Estimated by a model fitted to DFT

Task: estimate the estimated HSE06 result for the nearest-neighbour pair of one Ag atom in place of a host Zr atom and a vacancy left by a missing Zr atom in monoclinic ZrO2 (remark: shallow levels aren't counted).
Answer: transition level above valence band (0/-1) 0.88 eV

Q: What does surrogate HSE06 give for a complex of substitutional Li on the Si sublattice and substitutional Zr on the Si sublattice in alpha-quartz SiO2 (remark: shallow levels aren't counted)?
A: The 0/-1 level, VBM-referenced is 2.07 eV.